A fitted model's guesses for possibly hypothetical materials

[ML-r2SCAN] Mg6RhZn (space group P4/mmm): absorption of a small sphere in water (700 to 1350 nm) = 3.48 μm²/μm³